Predictions of a model fitted to DFT for real and hypothetical materials.

## glassy Si0.645N0.355:H (38 at.% H, 2.247 g/cc)
ML-r2SCAN results
remark: a learned potential made the glass
static dielectric constant: 8

## glassy Ti–Ge–Se (28 at.% Ti, 48 at.% Ge and 24 at.% Se)
ML-r2SCAN results
remark: a learned potential made the glass
static dielectric constant: 22

## amorphous Hf67Au33 oxide
ML-r2SCAN results
remark: a learned potential made the glass
static dielectric constant: 19

## amorphous Te64Al36 oxide
ML-r2SCAN results
remark: a learned potential made the glass
static dielectric constant: 14

## glassy Ge–Te–S (4 at.% Ge, 10 at.% Te and 86 at.% S)
ML-r2SCAN results
remark: a learned potential made the glass
static dielectric constant: 6.6

## glassy Fe–H (68 at.% Fe and 32 at.% H, 1.435 g/cc)
ML-r2SCAN results
remark: a learned potential made the glass
static dielectric constant: 11

## glassy PZrOx (P:Zr = 68:32)
ML-r2SCAN results
remark: a learned potential made the glass
static dielectric constant: 8

## amorphous Sr67Te33 oxide
ML-r2SCAN results
remark: a learned potential made the glass
static dielectric constant: 13

## amorphous Si93P7 oxynitride with 18% N
ML-r2SCAN results
remark: a learned potential made the glass
static dielectric constant: 4.5

## glassy In–Sb–Se (22 at.% In, 9 at.% Sb and 69 at.% Se)
ML-r2SCAN results
remark: a learned potential made the glass
static dielectric constant: 20

## amorphous Zn53La29Si15Ge3 oxide
ML-r2SCAN results
remark: a learned potential made the glass
static dielectric constant: 16

## glassy zirconium phosphorus aluminum oxide (P/(Zr+P+Al) = 0.15, Al/(Zr+P+Al) = 0.03)
ML-r2SCAN results
remark: a learned potential made the glass
static dielectric constant: 19

## amorphous Zn47Ni31Al22 oxide
ML-r2SCAN results
remark: a learned potential made the glass
static dielectric constant: 11

## glassy SiKBOx (Si:K:B = 47:44:9)
ML-r2SCAN results
remark: a learned potential made the glass
static dielectric constant: 6.0

## glassy TiTeHfBiOx (Ti:Te:Hf:Bi = 29:28:28:15)
ML-r2SCAN results
remark: a learned potential made the glass
static dielectric constant: 21

## glassy Si0.24B0.76:H (25 at.% H, 1.751 g/cc)
ML-r2SCAN results
remark: a learned potential made the glass
static dielectric constant: 10